KRu3B2 (space group P6/mmm) | ML-r2SCAN meta-GGA | plasma frequency ω_p 4.30 eV
Ta5Ru8Rh2S5 (space group P4/mnc) | ML-r2SCAN meta-GGA | plasma frequency ω_p 2.50 eV
Ba2Ni2Cu3 (space group C2/m) | ML-r2SCAN meta-GGA | plasma frequency ω_p 3.07 eV
Ce2Mg2ZnNiGe4 (space group P4/mmm) | ML-r2SCAN meta-GGA | plasma frequency ω_p 2.56 eV
Ta2Co9Cu (space group P4/mmm) | ML-r2SCAN meta-GGA | plasma frequency ω_p 3.32 eV
Na2Yb2Th5 (space group P-3m1) | ML-r2SCAN meta-GGA | plasma frequency ω_p 2.10 eV
Zr6Ti2Sn2Te11 (space group P4mm) | ML-r2SCAN meta-GGA | plasma frequency ω_p 2.41 eV
Hf7ZrNi32Ru8 (space group P-3m1) | ML-r2SCAN meta-GGA | plasma frequency ω_p 2.26 eV
Zr13Co2 (space group P-1) | ML-r2SCAN meta-GGA | plasma frequency ω_p 1.97 eV
La2Ir3Ga (space group R-3m) | ML-r2SCAN meta-GGA | plasma frequency ω_p 3.79 eV
Fe2CoSb (space group Cmmm) | ML-r2SCAN meta-GGA | plasma frequency ω_p 5.05 eV
Y3NbRh4 (space group P4/mmm) | ML-r2SCAN meta-GGA | plasma frequency ω_p 3.86 eV
ThMnGe (space group Pnma) | ML-r2SCAN meta-GGA | plasma frequency ω_p 1.50 eV
LaIrRh2Al (space group I-4m2) | ML-r2SCAN meta-GGA | plasma frequency ω_p 3.40 eV
PtCrVO6 (space group P-4m2) | ML-r2SCAN meta-GGA | plasma frequency ω_p 1.03 eV
Hf2NiAg3 (space group P4mm) | ML-r2SCAN meta-GGA | r2SCAN plasma frequency 3.28 eV
Ba3TiIrRh2O12 (space group C2) | ML-r2SCAN meta-GGA | plasma frequency ω_p 0.68 eV
LaCoGa6 (space group P4/mmm) | ML-r2SCAN meta-GGA | plasma frequency ω_p 4.45 eV
TaTiSe (space group P4/nmm) | ML-r2SCAN meta-GGA | r2SCAN plasma frequency 3.48 eV
Y2Pt3Si (space group Pc) | ML-r2SCAN meta-GGA | plasma frequency ω_p 2.81 eV
CoNiGa3 (space group P2/m) | ML-r2SCAN meta-GGA | plasma frequency ω_p 3.99 eV
La2Mg3AlZn8 (space group Cmmm) | ML-r2SCAN meta-GGA | plasma frequency ω_p 3.80 eV
AlCo3Cu14Ni (space group P6mm) | ML-r2SCAN meta-GGA | plasma frequency ω_p 3.87 eV
Ni3Au2 (space group R-3m) | ML-r2SCAN meta-GGA | plasma frequency ω_p 5.85 eV
Sr3InSi2GeSb2 (space group P3m1) | ML-r2SCAN meta-GGA | plasma frequency ω_p 2.58 eV
Ge4Si (space group I4/m) | ML-r²SCAN, from the Fermi surface | ⟨ω_p⟩ 3.99 eV
La2Rh4Sb3 (space group Cmce) | ML-r2SCAN meta-GGA | plasma frequency ω_p 2.37 eV
La3Rh8N6 (space group Fmmm) | ML-r2SCAN meta-GGA | plasma frequency ω_p 2.73 eV
Ca3Mg4Zn4PdPt7 (space group I4/mmm) | ML-r2SCAN meta-GGA | plasma frequency ω_p 4.15 eV
Ge5Ag4 (space group C2/m) | ML-r2SCAN meta-GGA | plasma frequency ω_p 4.80 eV
CaHfAs2 (space group R-3m) | ML-r2SCAN meta-GGA | plasma frequency ω_p 2.15 eV
Nb3PtC2 (space group P63/mmc) | ML-r2SCAN meta-GGA | plasma frequency ω_p 4.27 eV